Estimates, from a fitted model

ML-estimated a-axis lattice constant [Angstrom]
Yb2YO2 [I4/mmm] | 4.17
Ga0.48Al0.52Sb [F-43m] | 6.12
Y3Se4 [I-43d] | 8.5
CrSb2O6 [P42/mnm] | 4.59
Nd5Tb3O12 [Ia-3d] | 10.6
Al16Ba8C30 [Pm-3n] | 5.06
Bi2FeV6 [P-62m] | 7.2
Tm9Fe2B8Ru18 [P4/mbm] | 9.0
Br6PtN2Cl2 [P4/mnc] | 10.3
Sc0.31Co0.5Ir0.5Pb0.69O3 [P4mm] | 5.84
AgCdGdAs2 [P-3m1] | 4.36
Co0.2422Ni0.7268Nb3Se6 [P6_322] | 7.2
CrZr10Ge5 [I4/mcm] | 8.0
B2Hf2O7 [Fm-3m] | 7.3
Bi4Ca8H2O [I4/mmm] | 4.69
TbAsS4 [I4_1/acd] | 9.5
ZnB2Ir1.5Rh0.5 [I4/mmm] | 3.57
ZrMo2SiO2 [P6_3/mmc] | 4.95
Hf0.46Zr0.54SiO4 [I4_1/amd] | 6.8
LiK3Br3 [P4_2/mnm] | 9.3
ZrC0.8526Se0.0174 [Fm-3m] | 5.72
CuCrF6 [R-3m] | 4.97
Eu3S8P2 [R-3c] | 9.7
P2NiO6 [P4_2/mnm] | 5.88